Approximate values from a learned model for known or invented materials (not calculations)

When Ta2Co/Si(110) is calculated with ML-r²SCAN with HSE06 band edges (remark: this method failed a lab check), the electron barrier is 0.50 eV.

We ran ML-r²SCAN with HSE06 band edges on HfGe/GaP(110) (remark: this method failed a lab check) and found that its electron barrier is 1.06 eV.

When IrGe/GaN(000-1) is calculated with ML-r²SCAN with HSE06 band edges (remark: this method failed a lab check), the electron barrier is 0.90 eV.

When V3B2 on Si(110), with segregated Sn is calculated with ML-r²SCAN with HSE06 band edges (remark: this method failed a lab check), the electron barrier is 0.43 eV.

When Zr2Si on GaN(10-10) is calculated with ML-r²SCAN with HSE06 band edges (remark: this method failed a lab check), the electron barrier is 0.78 eV.

When PtBi on c-BN(001) is calculated with ML-r²SCAN with HSE06 band edges (remark: this method failed a lab check), the electron barrier is 3.26 eV.

We ran ML-r²SCAN with HSE06 band edges on PdGa/diamond(100) (remark: this method failed a lab check) and found that its electron barrier is 4.61 eV.

When V2C on InGaP2(110) is calculated with ML-r²SCAN with HSE06 band edges (remark: this method failed a lab check), the electron barrier is 0.73 eV.

When BeCu/β-Ga2O3(001) is calculated with ML-r²SCAN with HSE06 band edges (remark: this method failed a lab check), the electron barrier is -0.01 eV.

We ran ML-r²SCAN with HSE06 band edges on Nb3Ge/c-BN(110) (remark: this method failed a lab check) and found that its electron barrier is 2.99 eV.

When YTe/Ge(110) is calculated with ML-r²SCAN with HSE06 band edges (remark: this method failed a lab check), the electron barrier is 0.65 eV.

We ran ML-r²SCAN with HSE06 band edges on Nb2AlC/ZnS(001) (remark: this method failed a lab check) and found that its electron barrier is 0.99 eV.